Neural-network predictions for real and hypothetical materials (not first-principles results):

[ML-r²SCAN] Ti2BO [P63/mmc], (10-11) surface: vacuum work function = 3.59 eV